| compound | space group | system | theory | ionization potential [eV] |
|---|---|---|---|---|
| Na4CdP2 | Cc | (010) surface | ML-r²SCAN+rVV10 | 2.91 |
| rhombohedral ZnInPSe (01-18) | R3m, rhombohedral | - | ML-r²SCAN+rVV10 | 5.61 |